ML-r²SCAN predicts that monoclinic Al3Ru2La2 (C2/m, No. 12) has an imaginary part of the interband dielectric function at 0.5 eV of 62.
ML-r²SCAN predicts that cubic Al2IrCo (Fm-3m, No. 225) has a B of 203 GPa.
ML-r²SCAN gives CoSn2Si2 (P-3) a speed of sound (longitudinal) of 4.69 km s⁻¹.
ML-r²SCAN+rVV10 and r²SCAN predicts that rhombohedral InAsTe3 (R3m, No. 160) has a highest transverse thin-film piezoelectric coefficient e31,f of 4.4 C/m2.
ML-r²SCAN gives orthorhombic VK3OS3 (Cmc21, No. 36) a r2SCAN band gap without spin-orbit coupling of 2.10 eV.
ML-r²SCAN predicts that orthorhombic LiAl2Si3Ru4Rh (Pnma, No. 62) has an absorption cross section per unit volume of a small sphere in water from 700 to 1350 nm of 7.30 μm²/μm³.
ML-r²SCAN gives tetragonal CrMoTa2 (P4/mmm, No. 123) a Re(ε) at 633 nm of 2.8.
ML-r²SCAN+rVV10 shifted to the HSE06 gap predicts that orthorhombic AlCdSbSe (Pca21, No. 29) has a lowest photon energy with direct absorption coefficient α_dir ≥ 10 μm⁻¹ of 2.85 eV.
ML-r²SCAN+rVV10 shifted to the HSE06 gap gives monoclinic Li2SeBr6 (Cm, No. 8) a lowest photon energy with direct absorption coefficient α_dir ≥ 10 μm⁻¹ of 2.98 eV.
ML-r²SCAN+rVV10 gives AgSn18P6Se9S4 (R-3m) a reflectivity at 450 nm of 60.6 %.
ML-r²SCAN predicts that AgTaN2 (I-42d) has a highest longitudinal-optic (LO) polar mode frequency of 897 cm⁻¹.
ML-r²SCAN+rVV10 gives rhombohedral Cr12Cs2I12 (R-3, No. 148) a B of 16 GPa.
ML-r²SCAN predicts that ScCu2AgP2 (P-3m1) has an imaginary part of the interband dielectric function at 0.75 eV of 9.6.
ML-r²SCAN+rVV10 predicts that monoclinic MnS2C2N2 (C2/m, No. 12) has a separation between the lowest conduction band and the next one of the same spin of 0.12 eV.
ML-r²SCAN gives SrCa4Te5 (C2/m) a frequency of the highest phonon mode of 220 cm⁻¹.
ML-r²SCAN predicts that orthorhombic Ga2AuPtIn (Imm2, No. 44) has an elastic tensor component C66 of 25.6 GPa.
ML-r²SCAN predicts that the (10-14) surface of rhombohedral ScInAl2O6 (R-3, No. 148) has a mean of the two principal surface stresses (tension positive) of 2.43 N/m.
ML-r²SCAN+rVV10 gives orthorhombic Ni2NbAs3 (Pnma, No. 62) a DOS at EF of 0.382 per eV per atom.
ML-r²SCAN predicts that tetragonal AuZn3Sr2Ba2 (P-42m, No. 111) has a hyperbolic window width of 0.000 eV.
ML-r²SCAN+rVV10 and r²SCAN predicts that orthorhombic MgBa2SbAs (Cmc21, No. 36) has a magnitude of the hydrostatic piezoelectric coefficient dh of 1.98 pC/N.
ML-r²SCAN shifted to the HSE06 gap+SOC gives monoclinic YTlFr2Cl6 (P21/c, No. 14) a lowest photon energy with direct absorption coefficient α_dir ≥ 10 μm⁻¹ of 5.10 eV.
ML-r²SCAN gives YO2 (Pm) a magnetic moment per atom of 0.000 μB/atom.
ML-r²SCAN+rVV10 gives tetragonal SnCs4S4 (P42/nmc, No. 137) a hole density-of-states effective mass of 7.5 mₑ.
ML-r²SCAN gives K3In2Ga15Ag6 (P4132) a Re(ε) at 633 nm of -12.6.